According to an ML model of a learned potential, a-La–Si–Al–O (20.1 at.% La, 13.4 at.% Si, 3.7 at.% Al and 62.7 at.% O) has a density (d) of 4.79 g/cm^3. According to ML-r2SCAN meta-GGA, Sr2MgUO6 [No. 87] (at 300 kelvin) has a lattice thermal conductivity without isotope scattering of 2.54 W/m·K. At the ML-r²SCAN+rVV10 level, H15C16N2O4F [P21] shows a m_e* of 9.6 mₑ. According to ML-r²SCAN+rVV10, amorphous Sn8Se60Te32 (remark: a learned potential made the glass) has a ΔE_f of 0.02 eV per atom. At the ML-r²SCAN on a learned potential's paths level, V_S migration in RhScS3 [No. 161] (ion charge: -2, path: the easiest) shows a migration energy of 1.31 eV. At the ML-r²SCAN+rVV10 level, Ca3LaSbTe3 [No. 123] shows an incompressibility of 45.4 GPa. At the ML-r2SCAN meta-GGA level, Cs3Sc7Zr3Bi15 [No. 8] shows a predicted band-gap energy of 0.00 eV. At the ML-r2SCAN meta-GGA level, Tl2PdAs4Se8 [P-1] shows an electronic contribution to the dielectric constant of 9.3.